Surrogate-model predictions

Within ML-estimated r2SCAN+rVV10, a P6₃/mmc TaS₂(0001)/I4/mcm Mo₅Ge₃(101) stack is found to have a work of separation of 1.81 J/m².
a Mo(110) coating on B-ended aluminium diboride-type ScB₂(0001) was studied in ML-estimated r2SCAN+rVV10 (remark: this method has passed no lab check, and failed one on pairs that react), where its work of separation equals 6.11 J/m².
Within ML-estimated r2SCAN+rVV10, a R3̄m CuAlO₂(011̄2)/Pm3̄m TlBr(100) stack is found to have a work of separation of 0.42 J/m².
a C2/m ZnV₂O₆(001)/Pmn2₁ Cu₂CdGeS₄(010) stack was studied in ML-estimated r2SCAN+rVV10, where its work of separation equals 0.27 J/m².
Cmc21 Rb2Se3(110) on Fm-3m CaF2(111) was studied in ML-estimated r2SCAN+rVV10, where its work of separation equals 0.3 J/m².
Within ML-estimated r2SCAN+rVV10, a Pm3̄m YPd₃(111)/Cmcm Zr₃AlN(001) stack is found to have a work of separation of 3.15 J/m².
Im-3 IrAs3(100) on I-42m Cu2CdGeTe4(001) was studied in ML-estimated r2SCAN+rVV10, where its work of separation equals 0.8 J/m².
Within ML-estimated r2SCAN+rVV10, a R3̄m PdCoO₂(011̄2)/Fm3̄m Al(110) stack is found to have a work of separation of 2.7 J/m².
Within ML-estimated r2SCAN+rVV10, an I4̄3d Cu₁₅Si₄(100)/Fm3̄m TbTe(100) stack is found to have a work of separation of 1.52 J/m².
Within ML-estimated r2SCAN+rVV10, R3m NiS(11-20) on Pm-3m NbO(100) is found to have a work of separation of 2.95 J/m².
a Cmce CoGe₂(111)/Fm3̄m Rh₂P(100) stack was studied in ML-estimated r2SCAN+rVV10, where its work of separation equals 4.07 J/m².
Within ML-estimated r2SCAN+rVV10, a P6₃/mmc LiO(112̄0)/Fddd Sc₂Se₃(001) stack is found to have a work of separation of 1.36 J/m².
Pm-3m SrTiO3(100) on Fm-3m Ba2MgWO6(100) was studied in ML-estimated r2SCAN+rVV10, where its work of separation equals 2.96 J/m².
Cmcm LaRh(001) on I4/mcm Ta2B(101) was studied in ML-estimated r2SCAN+rVV10, where its work of separation equals 3.45 J/m².
a P3̄m1 BaMg₂Bi₂(101̄1)/P4₂/mmc PtS(110) stack was studied in ML-estimated r2SCAN+rVV10, where its work of separation equals 1.36 J/m².
Within ML-estimated r2SCAN+rVV10, an I4/mmm MoSi₂(001)/I4̄2d MgGeP₂(110) stack (remark: this method failed a lab check: work of separation) is found to have a work of separation of 1.65 J/m².